Learned estimates of DFT results for known or invented materials (not simulated directly).

According to ML-r²SCAN, CsTa(AsO4)2 in #12 has an average electron effective mass of 1.09 m0.

At the ML-r²SCAN level, CaPuO4 in #12 shows an average electron effective mass of 3.3 m0.

At the ML-r2SCAN+rVV10 level, B28H24Co2S2 in #2 shows an average electron effective mass of 7.9 m0.

According to ML-r2SCAN+rVV10, SiTeSe in #137 has an average electron effective mass of 0.40 m0.